Surrogate-model predictions

formula & theory & remark & W$_{sep}$ [J/m²] \\
\hline
BiS$_{2}$(110) (C2/m)/MgO(100) (Fm-3m) & estimated r²SCAN+rVV10 & - & 0.4 \\
Ir(100) (Fm-3m)/Sr$_{2}$Nb$_{5}$O$_{9}$(001) (P4/mmm) & estimated r²SCAN+rVV10 & - & 2.6 \\
Fd-3m ZnAl2S4(100) on P4/mmm K2PtCl4(001) & estimated r²SCAN+rVV10 & - & 0.3 \\
Fm-3m ScB12(111) on P63/mcm Ta5N6(0001) & estimated r²SCAN+rVV10 & - & 4.1 \\
Nb$_{3}$Te(111) (Pm-3n)/CaMg$_{2}$As$_{2}$(0001) (P-3m1) & estimated r²SCAN+rVV10 & this method failed a lab check: work of separation & 2.2 \\
Pm-3m MgAu(100) on I4/mmm Ba4As2O(101) & estimated r²SCAN+rVV10 & this method failed a lab check: work of separation & 1.1 \\
Fm-3m Pb(100) on Fm-3m NiSi2(111) & estimated r²SCAN+rVV10 & - & 1.3 \\
YB$_{12}$(100) (Fm-3m)/BaTiF$_{6}$(10-10) (R-3m) & estimated r²SCAN+rVV10 & this method failed a lab check: work of separation & 0.6 \\
I4/mcm Hf2Si(001) on Pbcn AlTaO4(010) & estimated r²SCAN+rVV10 & this method failed a lab check: work of separation & 2.4 \\
Bi$_{2}$Te$_{3}$(0001) (R-3m)/CaTe(100) (Fm-3m) & estimated r²SCAN+rVV10 & - & 0.3 \\
NiSi$_{2}$(111) (Fm-3m)/CaSc$_{2}$O$_{4}$(001) (Pnma) & estimated r²SCAN+rVV10 & this method failed a lab check: work of separation & 1.4 \\
W(110) (Im-3m)/Pd$_{16}$S$_{7}$(110) (I-43m) & estimated r²SCAN+rVV10 & - & 4.2 \\
CoPt(001) (P4/mmm)/Ho(10-11) (P6$_{3}$/mmc) & estimated r²SCAN+rVV10 & - & 4.4 \\
Mg(0001) (P6$_{3}$/mmc)/Ti(10-10) (P6$_{3}$/mmc) & estimated r²SCAN+rVV10 & - & 2.4 \\
ZnSiO$_{3}$(110) (C2/c)/Sr$_{2}$Si(100) (Pnma) & estimated r²SCAN+rVV10 & - & 1.4 \\
Na$_{3}$Sb(0001) (P6$_{3}$/mmc)/BaAl$_{2}$O$_{4}$(0001) (P6$_{3}$22) & estimated r²SCAN+rVV10 & - & 1.8 \\